Calculated results with some random noise added

1. 2H-tungsten diselenide [P6_3/mmc], complex of tungsten-site niobium and selenium-site nitrogen (Nb_W–N_Se): approximate HSE transition level below conduction band (-1/-2) 0.63 eV